# ML estimates for real and hypothetical materials (not simulated directly)

[ML-DFT (r2SCAN)] Y8Mg2Rh (C2/m): interband contribution to ε2 at 1 eV = 33.6
[ML-r2SCAN+rVV10] monoclinic TlFrTe4 (P21/c, #14): B/G = 2.20
[ML-DFT (r2SCAN)] cubic Rh7Zn (Fm-3m, #225): longitudinal elastic wave velocity (vl) = 6.03 km/s
[ML-r2SCAN+U] trigonal DyFeTeO6 (P-31c, #163): ρ_calc = 6.57 g/cm3
[ML-DFT (r2SCAN)] triclinic Ca6Zr2Ga3Re3W4C9 (P1, #1): 44 component of the elastic stiffness tensor in Voigt notation = 55.9 GPa
[ML-r2SCAN+rVV10 shifted to the HSE06 gap] cubic rubidium hexachlorotitanate(IV) (Rb2TiCl6) (Fm-3m, #225): n(0) = 1.87
[ML-r2SCAN+rVV10] Pnma AlO2H(100) on Pnma P2O5(100): interface dipole potential step ΔV = 0.28 eV
[ML-DFT (r2SCAN)] hexagonal Ru3Pb (P63/mmc, #194): lowest energy among non-FM spin configurations, referenced to FM = 3 meV per magnetic atom
[ML-DFT (r2SCAN)] monoclinic Y2Ta3In4 (P21/c, #14): formation energy with SOC = -0.25 eV/atom
[ML-DFT (r2SCAN)] monoclinic ScSb3Se6 (P21/m, #11): ρ_calc = 5.32 g/cm3
[ML-r2SCAN+rVV10] LiCa4InTe4SeS (I4): B = 43 GPa
[ML-r2SCAN+rVV10 shifted to the HSE06 gap] rhombohedral Ag3TeSe3I (R3m, #160): index of refraction n for 589 nm light = 3.38